Estimates for ideal, clean interfaces

compound  theory  ideal work of separation (W_sep) [J m-2]
full-Heusler Co2MnAl(110) covered by TaN(10-10) (P-62m)  ML-predicted r2SCAN+rVV10  3.82
cubic LaZn(100) covered by AlB2-type YbSi2(10-11)  ML-predicted r2SCAN+rVV10  2.04